# Predictions of a model fitted to DFT for possibly hypothetical materials

Task: estimate the ML-r²SCAN+rVV10 result for Ni(111) on Sc-ended ScB2(11−21) (aluminium diboride structure) (remark: this method failed a lab check).
Answer: work of adhesion (limited to the metal's work of cohesion) 3.14 J m⁻²

Task: estimate the ML-r²SCAN+rVV10 result for the CoAl(110)/Ta₂O₅(110) interface (remark: this method failed a lab check).
Answer: work of adhesion (limited to the metal's work of cohesion) 1.22 J m⁻²

Task: estimate the ML-r²SCAN+rVV10 result for the TiN(001)/YVO₄(110) interface (remark: this method failed a lab check).
Answer: work of adhesion (limited to the metal's work of cohesion) 1.01 J m⁻²

Q: What does ML-r²SCAN+rVV10 give for NiAl(110) on Ta2O5(110) (B-type pentoxide structure) (remark: this method failed a lab check)?
A: The work of adhesion (limited to the metal's work of cohesion) is 1.02 J m⁻².

Q: What does ML-r²SCAN+rVV10 give for the TiN(001)/Ca-terminated CaZrO₃(010) interface (remark: this method failed a lab check)?
A: The work of adhesion (limited to the metal's work of cohesion) is 1.10 J m⁻².

Q: What does ML-r²SCAN+rVV10 give for Ni(001) on HfSi(210) (FeB structure) (remark: this method failed a lab check)?
A: The work of adhesion (limited to the metal's work of cohesion) is 4.22 J m⁻².

Task: estimate the ML-r²SCAN+rVV10 result for the Ru(0001)/Zr-terminated CaZrO₃(010) interface (remark: this method failed a lab check).
Answer: work of adhesion (limited to the metal's work of cohesion) 1.73 J m⁻²

Q: What does ML-r²SCAN+rVV10 give for Tl(0001) on TiAl-ended Ti3AlN(001) (antiperovskite structure) (remark: this method failed a lab check)?
A: The work of adhesion (limited to the metal's work of cohesion) is 0.92 J m⁻².

Q: What does ML-r²SCAN+rVV10 give for the Tl(0001)/LaInO₃(010) interface (remark: this method failed a lab check)?
A: The work of adhesion (limited to the metal's work of cohesion) is 0.96 J m⁻².

Q: What does ML-r²SCAN+rVV10 give for the Ni(001)/NaCl(001) interface (remark: this method failed a lab check)?
A: The work of adhesion (limited to the metal's work of cohesion) is 0.55 J m⁻².

Task: estimate the ML-r²SCAN+rVV10 result for the Zn(0001)/La₂O₃(0001) interface (remark: this method failed a lab check).
Answer: work of adhesion (limited to the metal's work of cohesion) 0.72 J m⁻²

Q: What does ML-r²SCAN+rVV10 give for the Pt₃Sn(111)/LiTaO₃(101̄0) interface (remark: this method failed a lab check)?
A: The work of adhesion (limited to the metal's work of cohesion) is 0.95 J m⁻².

Task: estimate the ML-r²SCAN+rVV10 result for Pd(111) on Sc-ended ScB2(11−21) (aluminium diboride structure) (remark: this method failed a lab check).
Answer: work of adhesion (limited to the metal's work of cohesion) 3.66 J m⁻²

Q: What does ML-r²SCAN+rVV10 give for CuAu(101) on B-ended ScB2(11−21) (aluminium diboride structure) (remark: this method failed a lab check)?
A: The work of adhesion (limited to the metal's work of cohesion) is 2.87 J m⁻².

Q: What does ML-r²SCAN+rVV10 give for the Pb(001)/CaF₂(110) interface (remark: this method failed a lab check)?
A: The work of adhesion (limited to the metal's work of cohesion) is 0.311 J m⁻².

Task: estimate the ML-r²SCAN+rVV10 result for the Pd(111)/HfN(110) interface (remark: this method failed a lab check).
Answer: work of adhesion (limited to the metal's work of cohesion) 3.85 J m⁻²

Q: What does ML-r²SCAN+rVV10 give for the Li(110)/Si₂N₂O(110) interface (remark: this method failed a lab check)?
A: The work of adhesion (limited to the metal's work of cohesion) is 1.17 J m⁻².

Q: What does ML-r²SCAN+rVV10 give for the Ir(001)/YF₃(001) interface (remark: this method failed a lab check)?
A: The work of adhesion (limited to the metal's work of cohesion) is 0.78 J m⁻².

Task: estimate the ML-r²SCAN+rVV10 result for the NiAl(110)/ZnGa₂O₄(001) interface (remark: this method failed a lab check).
Answer: work of adhesion (limited to the metal's work of cohesion) 1.37 J m⁻²

Task: estimate the ML-r²SCAN+rVV10 result for the Ir(001)/B-terminated ZrB₂(0001) interface (remark: this method failed a lab check).
Answer: work of adhesion (limited to the metal's work of cohesion) 5.7 J m⁻²

Q: What does ML-r²SCAN+rVV10 give for CuZn(110) on Si-ended V3Si(111) (A15 structure) (remark: this method failed a lab check)?
A: The work of adhesion (limited to the metal's work of cohesion) is 3.10 J m⁻².

Task: estimate the ML-r²SCAN+rVV10 result for Os(0001) on SrO(001) (rock salt structure) (remark: this method failed a lab check).
Answer: work of adhesion (limited to the metal's work of cohesion) 0.96 J m⁻²

Q: What does ML-r²SCAN+rVV10 give for the Pd(111)/BaSO₄(001) interface (remark: this method failed a lab check)?
A: The work of adhesion (limited to the metal's work of cohesion) is 0.59 J m⁻².

Task: estimate the ML-r²SCAN+rVV10 result for the In(101)/Al-terminated Ti₂AlN(0001) interface (remark: this method failed a lab check).
Answer: work of adhesion (limited to the metal's work of cohesion) 1.02 J m⁻²

Q: What does ML-r²SCAN+rVV10 give for the Cu(111)/Hf-terminated SrHfO₃(101) interface (remark: this method failed a lab check)?
A: The work of adhesion (limited to the metal's work of cohesion) is 1.24 J m⁻².

Task: estimate the ML-r²SCAN+rVV10 result for the Tl(0001)/C-terminated W₂C(110) interface (remark: this method failed a lab check).
Answer: work of adhesion (limited to the metal's work of cohesion) 0.95 J m⁻²

Task: estimate the ML-r²SCAN+rVV10 result for Sc(0001) on MgO(001) (rock salt structure) (remark: this method failed a lab check).
Answer: work of adhesion (limited to the metal's work of cohesion) 1.05 J m⁻²

Q: What does ML-r²SCAN+rVV10 give for the Tl(0001)/LaOBr(001) interface (remark: this method failed a lab check)?
A: The work of adhesion (limited to the metal's work of cohesion) is 0.269 J m⁻².

Task: estimate the ML-r²SCAN+rVV10 result for Na(110) on TiSi(210) (FeB structure) (remark: this method failed a lab check).
Answer: work of adhesion (limited to the metal's work of cohesion) 0.53 J m⁻²

Task: estimate the ML-r²SCAN+rVV10 result for the Cu(111)/La₂O₃(0001) interface (remark: this method failed a lab check).
Answer: work of adhesion (limited to the metal's work of cohesion) 0.95 J m⁻²

Q: What does ML-r²SCAN+rVV10 give for the CuZn(110)/V-terminated V₂AlC(0001) interface (remark: this method failed a lab check)?
A: The work of adhesion (limited to the metal's work of cohesion) is 3.17 J m⁻².

Task: estimate the ML-r²SCAN+rVV10 result for Ni(001) on TiSi2(010) (C54 structure) (remark: this method failed a lab check).
Answer: work of adhesion (limited to the metal's work of cohesion) 4.47 J m⁻²